Values estimated by a neural network for known or invented materials

ML-r²SCAN predicts that triclinic Hf8Al4In3Ge3C6 [P1, triclinic] has a 650 nm reflectance of 53.2 %. ML-r²SCAN gives Rh2InSn4 [C2/m] a 650 nm reflectance of 56.9 %.